To the reader: each result here is what a machine-learned model estimates the named functional would give, not a calculation or measurement. Some random noise has been added.

What does ML-predicted HSE06 give for the pair binding energy (neutral charge states, negative if unbound) of SnO2 (P42/mnm) with a single F interstitial sitting right next to a single C atom replacing Sn? about 1.6 eV.
For the Hf_Mg substitutional defect immediately neighbouring Al at an interstitial site in rock-salt MgO, the ML-predicted HSE06 binding energy (drop in energy from two distant neutral defects to one neutral pair) is 1.37 eV.
Checked the ML-predicted HSE06 pair binding energy for MgO (Fm-3m) with an interstitial C atom sitting right next to As on the O sublattice (remark: all defects neutral) and got 1.5 eV.
For the binding energy (energy released when two neutral defects form a neutral pair) for a single Fe adatom as a nearest neighbour of an added Au atom on top of the layer in monolayer MoS2, the ML-predicted HSE06 value is about 2.7 eV.
According to ML-predicted HSE06, the defect-defect binding energy for a pair of adjacent defects in wurtzite GaN comprising the Cr interstitial and the Te-on-N substitution (remark: all defects neutral) equals 0.7 eV.
Entry for the nearest-neighbour pair of Ba occupying one B site and an extra Fe atom between lattice sites in cubic BN: ML-predicted HSE06 binding energy (cost of moving the two defects far apart, all species neutral) = 3.8 eV.
